Ni2(C2O4)2·7H2O (space group C2/c) by ML-r²SCAN+rVV10 → m_h 10.8 m_e
98SiO2-2La2O3 glass (mol%) by ML-r²SCAN (remark: a learned potential made the glass) → ε_s 4.29